Calculated results with some random noise added

CaF2 (Fm-3m), nearest-neighbour configuration of O at a site normally held by F and an empty F lattice site by approximate HSE06 => neutral binding energy 4.38 eV
β-Ga2O3 (C2/m), C_O substitution paired with a hydrogen atom at an interstitial site by approximate HSE06 => location of ε(+1/-1) above the valence band edge 3.01 eV
θ-Al2O3, N occupying one O site adjacent to the V_Al defect by approximate HSE06 (remark: N_O–v_Al(-3) may not be converged; N_O–v_Al can rearrange into a lower defect) => -2/-3 charge-state transition energy above the VBM 3.58 eV
monoclinic HfO2, Al_Hf-Ca_Hf pair by approximate HSE06 => binding energy (positive if they attract) (Al_Hf(-1) + Ca_Hf(-2) → Al_Hf–Ca_Hf(-3)) -0.38 eV